Estimates for ideal, clean interfaces

Fm-3m ThP(100) on Pm-3m ScPt3(111) by ML-estimated r2SCAN+rVV10 → work of separation 2.79 J/m²
Pm-3m ScAl3(100) on F-43m AlAs(110) by ML-estimated r2SCAN+rVV10 (remark: this method failed a lab check: work of separation) → work of separation 1.43 J/m²
BaAu2O4 (112) [I41/a] deposited on Rb2ZnCl4 (001) [Pnma] by ML-estimated r2SCAN+rVV10 → work of separation 0.7 J/m²
SrTl (111) [Pm-3m] deposited on Ni2Si (001) [Pnma] by ML-estimated r2SCAN+rVV10 → work of separation 2.34 J/m²